| Formula | Symmetry | System | Theory | Remark | Result |
|---|---|---|---|---|---|
| rocksaline MgWN$_2$ | - | - | ML-r²SCAN | - | hole eff. mass 0.41 m0 |
| amorphous Ti$_{0.46}$Zr$_{0.39}$Ba$_{0.15}$O$_x$ | - | - | ML-r2SCAN with HSE06's shift | a learned potential made the glass; this method failed a lab check | estimated optical gap E$_{opt}$ from Tauc extrapolation 4.40 eV |
| SrN$_2$O$_6$(100) grown on ZnF$_2$(100) | - | - | ML-r2SCAN+rVV10 | this method failed a lab check | work of separation 0.61 J/m^2 |
| Te2Se | P63mc | O on Se's site, in the growth that favours it most | ML-r2SCAN+rVV10 with HSE06 band edges | further charges may be stable | formation energy for E$_F$ in the middle of the band gap 0.87 eV |
| Y$_9$BiPd$_5$C$_6$ | #57 | - | ML-r²SCAN | - | α$_V$/3 at 300 K 9.1 ×10⁻⁶ K⁻¹ |
| Hf$_2$GeO$_6$ | #63 | - | ML-r²SCAN | - | conduction-band effective mass 0.68 m0 |
| Sc2CoRhGa4 | Amm2 | - | ML-r²SCAN | - | heat of formation -0.64 eV atom⁻¹ |
| AcZn$_2$VO$_6$(001) surface | #2 | from the bulk band edges | ML-HSE06 | - | ionization potential (IP) 7.28 eV |
| Pd$_4$AuGe$_3$(001) surface | #6 | - | ML-RPBE | - | energy of adsorption of OH (GGA-RPBE) 0.19 eV |
| K<sub>5</sub>RbTe<sub>3</sub> | R-3, no. 148 | - | ML-r2SCAN+rVV10 | without LO-TO splitting | highest phonon wavenumber at q = 0 (without LO–TO splitting) 141 cm^-1 |
| copper tungsten sulfide | #121 | sulfur self-interstitial, in the growth that favours it most | ML-r2SCAN+rVV10 with HSE06 band edges | further charges may be stable | formation energy for E$_F$ in the middle of the band gap 1.47 eV |
| CuSc$_2$O$_4$ | #19 | - | ML-r²SCAN | - | estimated band gap 1.30 eV |
| Ga(010)/single-layer PdS$_2$ junction | - | - | ML-r2SCAN+rVV10 with HSE06 band edges | this method failed a lab check | electron barrier height 0.63 eV |
| WMn<sub>2</sub>CeO<sub>8</sub> | Cmcm, no. 63 | - | ML-r2SCAN+U | - | estimated band gap 0.41 eV |
| Si$_3$As$_2$S$_{10}$ | #11 | - | ML-r2SCAN+rVV10 | - | estimated band gap 2.41 eV |
| HfTi$_5$N$_5$ | #8 | - | ML-r²SCAN | - | modulus of elasticity in shear 151 GPa |
| Sc$_{18}$Mo$_2$O$_{30}$(TeO$_6$) | #147 | (0001) surface plane | ML-r²SCAN | - | ionization potential (IP) 6.95 eV |
| PdTe$_2$/single-layer SnSe junction | - | - | ML-r2SCAN+rVV10 with HSE06 band edges | this method failed a lab check | electron barrier height 1.09 eV |
| La$_3$Y$_6$Al$_3$In$_2$O$_{21}$ | #36 | - | ML-r2SCANh | - | electronic contribution to the dielectric constant 3.78 |
| Ca$_3$Ge$_6$Pd$_2$Rh$_4$ | #65 | - | ML-r²SCAN | - | heat of formation -0.74 eV atom⁻¹ |
| amorphous Mg$_{0.66}$P$_{0.18}$Ge$_{0.16}$O$_x$ | - | - | ML-r2SCAN+rVV10 | a learned potential made the glass | mass density 3.33 g/cm^3 |
| BaTiO3/PbSnO3 on PbSnO3(001) | - | - | an ML model of a dielectric-dependent hybrid + spin-orbit coupling | this method failed a lab check | VBO (BaTiO$_3$ − PbSnO$_3$) -0.24 eV |
| LiBrF$_4$ | #129 | - | ML-r2SCAN+rVV10 | - | hole eff. mass 6.6 m0 |
| Gd6Y6Al5In2Si5 | R-3m | - | ML-r²SCAN | - | estimated band gap 0.00 eV |
| NdRhSe$_3$ | #11 | carriers: electrons | ML-HSE06 with spin-orbit coupling where it matters, over all directions | - | conduction-band effective mass 0.54 m0 |
| Mg3In2N4 | Pnna | - | ML-HSE06 | - | heat of formation -0.33 eV atom⁻¹ |
| C1 Fe1 O4 Tl1 | Pbca | - | ML-r2SCAN+U and HSE06 | - | static dielectric constant κ 14.9 |
| Rb$_4$Ge$_3$SiTe$_6$ | #4 | - | ML-r2SCAN+rVV10 | - | estimated band gap 1.62 eV |
| SmMoCo | #63 | - | ML-r²SCAN | - | K$_0$ 108 GPa |
| GePtRh2 | P4/mmm | - | ML-r²SCAN | - | K$_0$ 245 GPa |
| Cu | Fm-3m | dilute Bi solute | ML-r²SCAN | - | solution energy referenced to the solute's elemental chemical potential 1.93 eV |
| B6 N6 Zn1 | Cm | - | ML-r²SCAN | - | electronic contribution to the dielectric constant 5.17 |